Estimated by a model fitted to DFT

P4<sub>2</sub>/mnm MgF<sub>2</sub>(110) on an I4<sub>1</sub>/a SrZnF<sub>4</sub>(101) substrate | surrogate r²SCAN+rVV10 | work of interfacial separation: 1 J/m2
Cmcm Fe<sub>3</sub>Al<sub>2</sub>Si<sub>4</sub>(021) on a Fm-3m Pd(111) substrate | surrogate r²SCAN+rVV10 | work of interfacial separation: 4.5 J/m2
F-43m ScPdSb(100) on a F-43m HfPdSn(100) substrate | surrogate r²SCAN+rVV10 | work of interfacial separation: 2.7 J/m2
I4/mcm Pt<sub>3</sub>Ge(112) on a Fm-3m Cu(111) substrate | surrogate r²SCAN+rVV10 | work of interfacial separation: 3.2 J/m2
Pm-3m Ni<sub>3</sub>Si(111) on an I4<sub>1</sub>/amd BaCu<sub>2</sub>O<sub>2</sub>(001) substrate | surrogate r²SCAN+rVV10 (remark: this method failed a lab check: work of separation) | work of interfacial separation: 1.3 J/m2
I4/mmm Y<sub>2</sub>BiO<sub>2</sub>(101) on a C2/m Hf<sub>2</sub>Te(001) substrate | surrogate r²SCAN+rVV10 | work of interfacial separation: 1 J/m2
Pmn2<sub>1</sub> Cu<sub>2</sub>CdSiS<sub>4</sub>(010) on a Fm-3m Xe(111) substrate | surrogate r²SCAN+rVV10 | work of interfacial separation: 0.2 J/m2
Fm-3m Au(111) on a Fm-3m YH<sub>2</sub>(110) substrate | surrogate r²SCAN+rVV10 | work of interfacial separation: 2.2 J/m2
La(111) in contact with MgB<sub>2</sub>(10−11) | surrogate r²SCAN+rVV10 (remark: this method has passed no lab check, and failed one on pairs that react) | work of separation (WoS): 2.4 J/m2
I4/mmm Pa(110) on an I-4 Ni<sub>3</sub>P(110) substrate | surrogate r²SCAN+rVV10 | work of interfacial separation: 3.8 J/m2
Pm-3m TmTl(111) on an I4/mmm BaO<sub>2</sub>(001) substrate | surrogate r²SCAN+rVV10 (remark: this method failed a lab check: work of separation) | work of interfacial separation: 2.5 J/m2
Fm-3m Co(110) on a Fm-3m Ir(110) substrate | surrogate r²SCAN+rVV10 | work of interfacial separation: 4.4 J/m2
Pm-3m Ni<sub>3</sub>Ge(110) on a P-3m1 AgScSe<sub>2</sub>(10-10) substrate | surrogate r²SCAN+rVV10 (remark: this method failed a lab check: work of separation) | work of interfacial separation: 2.3 J/m2
R-3m BaTiF6(11-20) on Cc Cu2SiS3(010) | surrogate r²SCAN+rVV10 | work of interfacial separation: 0.3 J/m2
Pbcn FeAl<sub>3</sub>Si<sub>2</sub>(001) on an I4/mmm NbGa<sub>3</sub>(001) substrate | surrogate r²SCAN+rVV10 | work of interfacial separation: 3 J/m2
Fm-3m Ag(111) on a Fddd SrN<sub>6</sub>(011) substrate | surrogate r²SCAN+rVV10 (remark: this method failed a lab check: work of separation) | work of interfacial separation: 0.4 J/m2
P-62m Pt<sub>2</sub>Ge(10-10) on a P6<sub>3</sub>/mmc Be(10-10) substrate | surrogate r²SCAN+rVV10 | work of interfacial separation: 4.1 J/m2
I41/a SrWO4(112) on I41/a SrZnF4(112) | surrogate r²SCAN+rVV10 | work of interfacial separation: 1.2 J/m2
R-3m RbLaSe<sub>2</sub>(10-14) on a R-3c GaBO<sub>3</sub>(10-11) substrate | surrogate r²SCAN+rVV10 | work of interfacial separation: 1.1 J/m2
Immm Ti<sub>3</sub>B<sub>4</sub>(001) on a Pnma MgB<sub>4</sub>(001) substrate | surrogate r²SCAN+rVV10 (remark: this method failed a lab check: work of separation) | work of interfacial separation: 3 J/m2
Fddd TiSi<sub>2</sub>(111) on a P6<sub>3</sub>/mmc Ti(10-10) substrate | surrogate r²SCAN+rVV10 | work of interfacial separation: 4 J/m2
Pmmn RuB<sub>2</sub>(110) on an Im-3m Nb(100) substrate | surrogate r²SCAN+rVV10 | work of interfacial separation: 4.8 J/m2
Im-3m Fe(100) on a P6<sub>3</sub>/mmc Ti<sub>2</sub>AlC(0001) substrate | surrogate r²SCAN+rVV10 | work of interfacial separation: 4.4 J/m2
Pb(111) in contact with AlN(11−20) | surrogate r²SCAN+rVV10 (remark: this method failed its lab check) | work of separation (WoS): 0.7 J/m2